Estimates, from a fitted model

Each compound, then its ML-estimated volume per atom V₀ [Å³ per atom]
Zn6Ti (No. 225) is 15.26
FeVEu2S6 is 20.0
ScSbSe4 is 25.5
AuPbNd is 26.1
MnNa2SbHO3F4 is 12.32
MgO6P2 is 11.58
AgMnZrAsF12 is 15.05
Mg3Al12Si4 is 17.69
RhYb is 18.66
Cr3NdRb3O12 is 17.53
Na6S2BrO8F (No. 225) is 14.65
Ru2IO is 18.26
FO7P2RbSi is 13.61
Dy2SbAu2 (No. 127) is 23.0
K2S5Sn2 is 26.9
ZnPS is 19.06
C6H5AlCl2Se is 14.46
WPb2Hf2EuO10 is 13.87
CaSiPt2 is 17.76
InKS3 is 26.3
Pb4Ba15 is 48.9
NaAsN4P6S2F6 is 17.66
LiSr4Ga3P6 is 23.2
CdH8NiN8C6Br6 (P21/c) is 15.94